Estimates, from a fitted model

ML-estimated elastic constant C11 [gigapascals]
CoInLa: 93
Ca3Ce2O14Ti4: 280
AlBe5: 280
Al2EuPt2: 157
BrClSr (P4/nmm): 62
Cs2I6Se (Fm-3m): 17.6
Al3O7P: 272
AlCd3: 83